These calculated values have been blurred a little, so none is exact

* alpha-Al2O3 (R-3c), Ge on Al's site next to Zn on Al's site: approximate HSE06 ε(-2/0) − Ev 5.55 eV
* wurtzite aluminum nitride (P6_3mc), Hf–Ge complex (Hf(Al)–Ge(Al)): approximate HSE06 ε(-2/-1) − Ev 5.32 eV
* α-quartz silicon dioxide, Hf–C complex (Hf(Si)–C(Si)): approximate HSE06 (remark: C_Si–Hf_Si(-2) can rearrange into a lower defect; C_Si–Hf_Si(-2) has rearranged away from the named sites; the host may rearrange around C_Si–Hf_Si(-2); C_Si–Hf_Si can rearrange into a lower defect) ε(-2/0) − Ev 6.87 eV
* 4H-SiC (P63mc), Ge on Si's site next to S on C's site: approximate HSE06 ε(0/+1) − Ev 2.12 eV